Estimated by a model fitted to DFT

Crystal, Method, Remark, Ideal work of separation [J/m²]
Ca₄P₂O(001)/ThNiSn(100), surrogate r²SCAN+rVV10, -, 1.8
P63/mmc Zr2InN(0001) on P63mc ZnO(0001)A, surrogate r²SCAN+rVV10, this method failed a lab check: work of separation, 4.02